Surrogate-model predictions

When a complex of a germanium atom occupying an indium site and titanium at a gallium site in InGaZnO4 (space group P2/m) (an ordered alloy) is calculated with estimated HSE06, the fixed-charge binding energy for Ge_In(+1) + Ti_Ga(+1) → Ge_In–Ti_Ga(+2) is -0.25 eV.